Estimates, from a fitted model

For each compound: ML-estimated band gap E_g [eV]; ML-estimated shear modulus [GPa]; ML-estimated formation enthalpy [eV/atom]; ML-estimated melting point [K]
Rb₃Nb₂Ag₃Se₈: 1.91 9.2 -0.87 1027
CsDyTe₂: 2.31 17.3 -1.60 1600
Te₀.₅Se₀.₅F₆: 5.79 5.9 -1.86 226
Ba₁.₁₅Sr₀.₈₅ZnWO₆: 3.58 59 -2.72 1865
Cu(NSiS)₂: 1.80 33.7 -0.74 1232
Cs₂.₄K₁.₆SiO₄: 4.61 13.0 -2.31 1089
Cu(ScO₂)₂: 1.93 66 -2.99 1923
Ga₁.₆₅Cu₀.₄S₂.₆: 2.55 29.8 -0.88 1401
Be₀.₉₇Cr₀.₁₉₈Fe₁.₇₈₂O₄: 1.98 79 -2.12 1682
RbIn(IO₃)₄: 4.13 16.0 -0.73 805
Zn(BrO3)2: 4.87 14.9 -0.36 538
Al₀.₀₄Gd₀.₉₆CoO₂.₉₆₈: 1.44 92 -2.59 2007
Cs₂LiScI₆: 3.16 7.4 -1.62 885
Fe₂S₅Te: 1.01 38.3 -0.38 1037
Al₀.₈₆In₀.₁₄N: 4.64 112 -1.40 2335
I4̄2d ErAgTe₂: 1.25 21.2 -0.98 1329
LiEuZrS₄: 1.54 24.4 -1.88 1404
Cu₂SnHgSe₃S: 0.68 20.8 -0.34 991
Pr₀.₉Eu₀.₁MnO₃: 1.17 70 -2.96 2034
Eu0.95Ba0.05ScCuS3: 1.67 38.7 -1.87 1532
P2₁/c NaSmFe₀.₁Se₆As₁.₉: 1.28 14.9 -0.80 866
SrZn₂AlN₃: 2.48 79 -0.80 1672
Nb₃O₁₂I: 2.91 52 -1.99 1179
CrNaI₄O₁₂: 2.65 21.4 -0.77 819